Estimates, from a fitted model

For each compound: ML-estimated electrical resistivity [μΩ cm]; ML-estimated energy of formation [eV/atom]; ML-estimated melting point [K]; ML-estimated linear thermal expansion coefficient [10⁻⁶ K⁻¹]
Co₂SnAs₂ | 71 -0.24 1200 12.4
TlSiPd5 | 18.5 -0.47 1400 13.3
Ti₂Zn₅ | 32.1 -0.26 1300 15.5
B2Sn | 19.8 0.10 1400 7.8
CuV₂Se₄ | 442 -0.70 1200 12.0
Ta₀.₉₃Mo₀.₀₇ | 23.7 -0.02 2900 6.9
PrB₂Ru₂C | 64 -0.49 2000 7.7
YbSm | 54 -0.04 1200 19.8
Zr₃NiN | 82 -1.04 1900 8.6
Mn₀.₉₀₄Zn₀.₂₂₆Sb | 113 -0.21 1100 16.7
MoO12Re3 | 21.9 -1.63 1200 4.5
ErWAl₄Ge₂ | 56 -0.38 1500 11.2
Be₁₃In | 13.6 0.02 1600 10.5